These calculated values have been blurred a little, so none is exact

When the C–La complex (C_O–La_Al) in α-Al2O3 (R-3c, No. 167) is calculated with approximate HSE06 (remark: C_O–La_Al(-2) has rearranged away from the named sites), the association energy (C_O (q = -2) + La_Al (q = 0) -> (C_O-La_Al) (q = -2), positive if bound) is 0.34 eV.
We ran approximate HSE06 on N on O's site next to Nb on Hf's site in monoclinic HfO2 (P21/c) and found that its (-/2-) thermodynamic transition level above the valence band edge is 4.64 eV.
We ran approximate HSE06 on the Ge–Sc complex (Ge_Zr–Sc_Zr) in monoclinic ZrO2 (P21/c, No. 14) and found that its association energy (Ge_Zr (q = 0) + Sc_Zr (q = -1) -> (Ge_Zr-Sc_Zr) (q = -1), positive if bound) is 0.04 eV.
We ran approximate HSE06 on the Mg–vacancy complex (Mg_Si–V_Si) in 4H-SiC (remark: Mg_Si–v_Si(-2) can rearrange into a lower defect; Mg_Si–v_Si(-3) can rearrange into a lower defect; Mg_Si–v_Si can rearrange into a lower defect) and found that its (2-/3-) thermodynamic transition level below the conduction band edge is 0.91 eV.